Q: What does ML-r2SCAN give for tetragonal LiMo2Sc [No. 123]?
A: The spin polarization of the current is 0 %.

Task: estimate the ML-r2SCAN result for orthorhombic Al3MnV12 [No. 47].
Answer: spin polarization of the current -13 %

Q: What does ML-r2SCAN give for trigonal Al3Au7Fe8Pt2Ta [No. 156]?
A: The spin polarization of the current is 44 %.

Task: estimate the ML-r2SCAN result for cubic Na4O19Ru6 [No. 197].
Answer: spin polarization of the current -3 %

Task: estimate the ML-r2SCAN result for tetragonal Al2Ni3P4 [No. 115].
Answer: spin polarization of the current 14 %

Task: estimate the ML-r2SCAN result for TiTaMnRh [P4mm].
Answer: spin polarization of the current 14 %

Q: What does ML-r2SCAN give for tetragonal AlC2Mn5W2 [No. 127]?
A: The spin polarization of the current is -4 %.

Task: estimate the ML-r2SCAN result for trigonal CGe6Mo10 [No. 162].
Answer: spin polarization of the current -3 %